Estimates, from a fitted model

# ML-estimated band gap [eV]
Tl2Mg3Se4 = 2.18
RbCeCdSe3 = 2.32
R-3c Cs4PbBr5.5Cl0.5 = 3.97
SrMg2As0.1P1.9 = 2.00
CdYb6Te3.3S6.7 = 1.69
K2MnGeO4 = 3.35
CdTe3P = 1.48
Zn2GeTe4 = 0.87
RbIn0.3Bi0.7Cl4 = 3.36
Pb0.65Si0.9Se0.1O0.35 = 0.77
Zn0.7Hg0.3Se = 1.34
Na2In2GeO6 = 3.69
Cs4FeBr6 = 3.17
Cu0.75Zn0.25F2 = 3.88
P21/m Cu2SbClO4 = 2.28
CsMgB5O9 = 6.60
Nb3Cs0.2Tl1.8Br9 = 1.09
La1.26Bi0.74S3 = 1.31
Mg0.2Mn0.8F2 = 8.27
Ta4Zn6Cl2O15 = 4.17
C2/m SnPdSe3 = 1.28
BaCa3Ge5S14 = 2.97
R-3m Bi1.9Gd0.1O3 = 3.07
SBr6O2 = 2.25
RbBaPS4 = 3.94
P6/mmm Li2.85K0.15N = 2.13
BaZn6Cd4GeS13 = 2.80
Ge0.59Sn0.41Se = 0.96
Tl3BiS3 = 1.44
Cu2NiO4 = 0.75
Pnma TbTlAg2Se3 = 1.22
BaSrZnAs2 = 1.09